## P6/mmm TaB2(10-11) on I4122 CdAs2(110)
ML-r2SCAN+rVV10 with HSE06 band edges results
remark: this method failed a lab check
electron injection barrier: 0.2 eV

## CuTe(001)/InGaSb2(001) [zincblende (100)] interface
ML-r2SCAN+rVV10 with HSE06 band edges results
remark: this method failed a lab check
electron injection barrier: 0.4 eV

## BaNbO3(111)/Ge2Sb2Te5(0001) interface
ML-r2SCAN+rVV10 with HSE06 band edges results
remark: this method failed a lab check
electron injection barrier: -0.2 eV

## PrMg(110)/SrO(100) interface
ML-r2SCAN+rVV10 with HSE06 band edges results
remark: this method failed a lab check; 4f levels left out
electron injection barrier: 0.5 eV

## Ag(110)/hexagonal BN(0001) interface
ML-r2SCAN+rVV10 with HSE06 band edges results
remark: this method failed a lab check
electron injection barrier: 2.2 eV

## PdCu3(111)/CsF(100) interface
ML-r2SCAN+rVV10 with HSE06 band edges results
remark: this method failed a lab check
electron injection barrier: 3.6 eV

## Ag(111)/NaInS2(10-14) interface
ML-r2SCAN+rVV10 with HSE06 band edges results
remark: this method failed a lab check
electron injection barrier: 0.5 eV

## fcc Co(111)/triclinic HfZrO4(001) [baddeleyite (001)] interface, fit 2
ML-r2SCAN+rVV10 with HSE06 band edges results
remark: this method failed a lab check
electron injection barrier: 1.5 eV

## In(101)/ZnGa2S4(100) interface
ML-r2SCAN+rVV10 with HSE06 band edges results
remark: this method failed a lab check
electron injection barrier: 1.4 eV

## Hf(10-10)/Cu2ZnSiTe4(001) interface
ML-r2SCAN+rVV10 with HSE06 band edges results
remark: this method failed a lab check
electron injection barrier: 0.6 eV

## CuAl(11-2)/PtAs2(110) interface, fit 2
ML-r2SCAN+rVV10 with HSE06 band edges results
remark: this method failed a lab check
electron injection barrier: 0.2 eV

## Ag(111)/SrMg2N2(10-11) interface, fit 2
ML-r2SCAN+rVV10 with HSE06 band edges results
remark: this method failed a lab check
electron injection barrier: 2.1 eV

## P21/c MoO2(010) on Pnma Ca2Si(001)
ML-r2SCAN+rVV10 with HSE06 band edges results
remark: this method failed a lab check
electron injection barrier: 0.6 eV

## P63/mmc Zr(0001) on P-3m1 MgI2(0001), fit 2
ML-r2SCAN+rVV10 with HSE06 band edges results
remark: this method failed a lab check
electron injection barrier: 0.6 eV

## Ti2AlC(0001)/Ge2Sb2Te5(0001) interface
ML-r2SCAN+rVV10 with HSE06 band edges results
remark: this method failed a lab check
electron injection barrier: -0.1 eV

## Fm-3m Ca(111) on I-42m NiSi3P4(100)
ML-r2SCAN+rVV10 with HSE06 band edges results
remark: this method failed a lab check
electron injection barrier: 0.4 eV

## Ni3Si(100)/CaS(100) interface
ML-r2SCAN+rVV10 with HSE06 band edges results
remark: this method failed a lab check
electron injection barrier: 0.7 eV

## PrH2(111)/TlCl(110) interface
ML-r2SCAN+rVV10 with HSE06 band edges results
remark: this method failed a lab check; 4f levels left out
electron injection barrier: -0.4 eV

## SrSn(010)/AlGaN2(010) [wurtzite (10-10)] interface
ML-r2SCAN+rVV10 with HSE06 band edges results
remark: this method failed a lab check
electron injection barrier: 1.9 eV

## Pm-3n V3Sn(111) on P63mc PbI2(0001) [4H polytype]
ML-r2SCAN+rVV10 with HSE06 band edges results
remark: this method failed a lab check
electron injection barrier: 0.0 eV

## P21/m MoTe2(001) on I-42d SiO2(001)
ML-r2SCAN+rVV10 with HSE06 band edges results
remark: this method failed a lab check
electron injection barrier: 3.1 eV

## Fm-3m Cu(110) on Pnma GeS(001), fit 3
ML-r2SCAN+rVV10 with HSE06 band edges results
remark: this method failed a lab check
electron injection barrier: 1.0 eV

## Fm-3m CoSi2(110) on Fm-3m HfO2(111)
ML-r2SCAN+rVV10 with HSE06 band edges results
remark: this method failed a lab check
electron injection barrier: 1.8 eV

## Ta2N(11-2-1)/Ta2O5(111) interface
ML-r2SCAN+rVV10 with HSE06 band edges results
remark: this method failed a lab check
electron injection barrier: 0.6 eV

## I41md NbAs(103) on Pnma SrSnO3(101), fit 2
ML-r2SCAN+rVV10 with HSE06 band edges results
remark: this method failed a lab check
electron injection barrier: 0.4 eV

## Ni(100)/GaBO3(10-11) interface
ML-r2SCAN+rVV10 with HSE06 band edges results
remark: this method failed a lab check
electron injection barrier: 2.2 eV

## YbIn(110)/LaVO4(001) interface
ML-r2SCAN+rVV10 with HSE06 band edges results
remark: this method failed a lab check
electron injection barrier: 0.6 eV

## Pm-3m TbMg(100) on Imma SiB3(010)
ML-r2SCAN+rVV10 with HSE06 band edges results
remark: this method failed a lab check; 4f levels left out
electron injection barrier: 0.6 eV

## Fm-3m Fe3Si(100) on Fm-3m SrO(100)
ML-r2SCAN+rVV10 with HSE06 band edges results
remark: this method failed a lab check
electron injection barrier: 1.2 eV

## Mo5Si3(100)/Ge(111) interface
ML-r2SCAN+rVV10 with HSE06 band edges results
remark: this method failed a lab check
electron injection barrier: 0.6 eV

## MnPt(001)/ZnSnAs2(110) interface
ML-r2SCAN+rVV10 with HSE06 band edges results
remark: this method failed a lab check
electron injection barrier: 0.1 eV

## Nb(110)/Ba3MgNb2O9(11-20) interface
ML-r2SCAN+rVV10 with HSE06 band edges results
remark: this method failed a lab check
electron injection barrier: 0.2 eV